A fitted model's guesses for possibly hypothetical materials (not first-principles results).

| Compound | Symmetry | System | Theory | Migration barrier [eV] |
|---|---|---|---|---|
| TiPd₅Se | P4/mmm | Se vacancy migration, path: the easiest | ML-r2SCAN+rVV10 on a learned potential's paths | 1.90 |
| calcium orthosilicate | Pbcm | Si vacancy migration, ion charge: 3, path: the easiest | ML-r2SCAN on a learned potential's paths | 1.88 |
| CsKBeBr₄ | P2₁/m | Br vacancy migration, ion charge: -1, path: the easiest | ML-HSE06 on a learned potential's paths | 0.24 |
| TiMo₆S₈ | P1 | Ti vacancy migration, ion charge: 2, path: the easiest | ML-r2SCAN on a learned potential's paths | 1.58 |
| Cr₃SnC | Pm-3m | interstitial C (Cᵢ) diffusion, path: the easiest | ML-r2SCAN on a learned potential's paths | 1.02 |
| Mg2Ta2O7 | P21/c | Mg migration by the interstitial mechanism, charge: 1, path: the easiest | ML-r2SCAN on a learned potential's paths | 1.62 |
| BaCaAu | Pbca | interstitial Au (Auᵢ) diffusion, path: the easiest | ML-r2SCAN on a learned potential's paths | 0.48 |
| KCu2AsS3 | P-1 | S migration by the vacancy mechanism, charge: -2, path: the easiest | ML-HSE06 on a learned potential's paths | 0.76 |